Wherever a method is named below, the value is a machine-learned estimate of what it would give, not a calculation or measurement. Some random noise has been added.

In estimated HSE06, the binding energy associated with ZnTe (F-43m) containing the S-on-Te substitution and interstitial vanadium as nearest neighbours (remark: all defects neutral) is 0.3 eV.
The entry for F at an interstitial site with an empty O lattice site as its nearest neighbour in orthorhombic Si2N2O records the estimated HSE06 pairing energy (isolated neutral defects minus neutral pair, positive if bound) as 6.07 eV.
Entry for a vacancy on the Sb sublattice in the first coordination shell of one vanadium atom in an interstitial position in zinc-blende GaSb: estimated HSE06 pair binding energy (neutral charge states, negative if unbound) = about 2.29 eV.
The estimated HSE06 data give the pair stabilization energy (energy saved by combining two neutral defects into a neutral complex) for an extra Cu atom between lattice sites paired with one Ru atom in an interstitial position at nearest-neighbour distance in zinc-blende ZnTe as 0.91 eV.
For a system consisting of the nearest-neighbour pair of one C atom in an interstitial position and a single As atom replacing P in InP, the estimated HSE06 binding energy (neutral pair relative to its separate neutral parts, positive if bound) is 0.37 eV.
For the Hf adatom immediately neighbouring Cl occupying one Se site in monolayer WSe2, the estimated HSE06 binding energy (energy released when two neutral defects form a neutral pair) is about 2.91 eV.
For Ba on the Ce sublattice in the first coordination shell of an extra Nb atom between lattice sites in fluorite CeO2, estimated HSE06 gives the binding energy (separated minus paired, all defects neutral) as 3.1 eV.
What does estimated HSE06 give for the pair dissociation energy (energy needed to split the neutral pair into isolated neutral defects) of the first-neighbour pair formed by F at a site normally held by O and the vanadium-on-La substitution in La2O3? 0.5 eV.
Using estimated HSE06, we find that the binding energy (drop in energy from two distant neutral defects to one neutral pair) for one Ti atom in an interstitial position paired with La substituting for Ca at nearest-neighbour distance in CaF2 is -0.1 eV.
Estimated HSE06 | Ag occupying one Ge site with the Ru interstitial as its nearest neighbour in quartz-type GeO2 | binding energy (separated minus paired, all defects neutral) | 6.47 eV
Estimated HSE06 puts the defect binding energy (pair and separate parts all uncharged, positive means bound) for the Cl_Se substitutional defect paired with a single B atom replacing Mo at nearest-neighbour distance in monolayer MoSe2 at 2.2 eV.
Estimated HSE06 binding energy (drop in energy from two distant neutral defects to one neutral pair) for the As-on-Si substitution directly beside a vacancy on the O sublattice in ZrSiO4: 3.19 eV.
